Surrogate-model predictions

ML-HSE06 run on monoclinic HfO2, lithium interstitial next to a lithium atom at an interstitial site (remark: shallow levels aren't counted) finished: ε(+2/0) above the valence band maximum = 4.99 eV
surrogate HSE06 hybrid DFT run on silicon (Si), vanadium at an interstitial site complexed with a substitutional carbon dopant (remark: shallow levels aren't counted) finished: (+/2+) thermodynamic transition level above the valence band edge = 0.32 eV
ML-HSE06 run on α-Al2O3, Al_O-Ta_Al pair (remark: shallow levels aren't counted) finished: -1/-2 thermodynamic level (from VBM) = 7.43 eV
ML-predicted HSE06 run on α-quartz SiO2, lithium interstitial beside barium in place of one silicon atom (remark: shallow levels aren't counted) finished: ε(+2/+1) above the valence band maximum = 0.39 eV
surrogate HSE06 run on hexagonal La2O3, complex of the Te_O substitutional defect and an extra Be atom between lattice sites at nearest-neighbour separation (remark: shallow levels aren't counted) finished: (0/-2) level measured from the valence band maximum = 5.1 eV
estimated HSE06 run on HfZrO4 (Pc), V_Zr defect next to Y substituting for Zr, an ordered alloy (remark: shallow levels aren't counted) finished: ε(0/-1) referenced to the valence band edge = 1.07 eV
ML-HSE06 run on 4H-SiC, Mg on the C sublattice and one Ga atom in place of a host Si atom side by side (remark: shallow levels aren't counted) finished: E(+1/0) − E_VBM = 1.15 eV